Predictions of a model fitted to DFT for real and hypothetical materials (not simulated directly)

When Cs2NaAsCl6 in Fm-3m, No. 225 is calculated with ML-r²SCAN+rVV10, the hole density of states mass is 8.3 m_e.
We ran ML-r2SCAN meta-GGA on SrCa$_7$Mn$_{15}$MgP$_{16}$ in P2$_1$ and found that its lead of parallel spins over the best other order is -385 meV per magnetic atom.
When Ru$_5$PdAl$_6$ in Immm is calculated with ML-r2SCAN meta-GGA, the permittivity at 633 nm (ε1) is 1.4.
When LiNi$_2$Rh in Cmmm is calculated with ML-r2SCAN meta-GGA, the elastic constant (C11) is 265 GPa.
When Mn$_6$V$_2$Zn$_{16}$Bi$_5$O$_{15}$ in P1 is calculated with ML-r2SCAN meta-GGA, the longitudinal sound speed is 4.12 km/s.
We ran ML-r2SCAN meta-GGA on Y$_2$Co$_2$MnSn$_3$ in Cm and found that its interband ε2 (0.75 eV) is 27.6.
When ScZn$_3$Si$_3$PdRu$_4$ in I4/mmm is calculated with ML-r2SCAN meta-GGA, the daylight through a 10 nm film is 25.9 %.
When ScGaO$_3$ in P6$_3$cm is calculated with ML-r2SCAN meta-GGA, the ionic permittivity is 11.2.
When Ag$_4$Pd$_4$Zn in I4/mmm is calculated with ML-r2SCAN meta-GGA, the resistivity times mean free path is 11.9 ×10⁻¹⁶ Ω m².
When YNiCuAl in R3m is calculated with ML-r2SCAN meta-GGA, the elastic constant (C13) is 56 GPa.
When Sr$_2$Au$_3$Zn$_5$ in Ibam is calculated with ML-r2SCAN meta-GGA, the rms Fermi velocity is 5.94 ×10⁵ m/s.
We ran ML-r2SCAN meta-GGA on Ta$_2$WGa$_3$ in Pmma and found that its permittivity at 633 nm (ε2) is 21.9.